# Machine-learning estimates for materials that may not exist

Sr10Hf9Mn6Sn5O45 (#8)
functional: ML-r2SCAN
electronic permittivity: 4.4

BaZrO3/Ba0.5Pb0.5Zr0.5Sn0.5O3, coherently strained to (001)-oriented SrTiO3
functional: an ML model of a dielectric-dependent hybrid with spin–orbit coupling
remark: this method failed a lab check
hole barrier from the first layer into the second: -0.6 eV

Ba4Sc3In3Pt4 (Pmc21)
functional: ML-r2SCAN
bulk modulus: 47 GPa

Lu2Rh12Ge7 (#60)
functional: ML-r2SCAN
formation energy: -0.7 eV/atom

PtAl2 in contact with diamond (111)
functional: ML-r2SCAN
interface energy: 3.4 J/m²

Mn2RuAs (#165)
functional: ML-r2SCAN
shear modulus: 51 GPa

AlLaZn2 (Fm-3m), (211) surface
functional: ML-r2SCAN
work function: 3.2 eV

a-Al22Ge12S62Sb4
functional: an ML model of a learned potential
density: 2.6 g/cm³

Sr5Ga6O14 (P21/c), Bi on Sr's site
functional: an ML model of the study of a defect (r²SCAN, against HSE06's band edges)
remark: further charges may be stable
defect's formation energy in mid-gap, under the growth that favours it: 0.1 eV

Ag2CdZnBr6 (P21/c)
functional: ML-r²SCAN and HSE06
static dielectric constant: 9

FAu5 (#191)
functional: ML-r2SCAN
phonon-limited resistivity at 300 K: 11 μΩ cm

YCuSe2 (#14), (10-1) face, from the bulk band edges
functional: ML-r2SCAN
ionization energy: 4.8 eV

CaHfVInP2O12 (#161), at a temperature of 300 K
functional: ML-r²SCAN+U
isotopically pure lattice thermal conductivity: 1.6 W/(m K)

Hf2MnCo (#225), (311) face
functional: ML-r2SCAN
work function: 3.6 eV

SiO2–HfPb interface
functional: ML-r2SCAN
remark: a learned potential made the glass; this method failed a lab check
effective work function: 4.2 eV

SiO2–OsAl interface
functional: ML-r2SCAN
remark: a learned potential made the glass
unrelaxed work of separation: 1.0 J/m²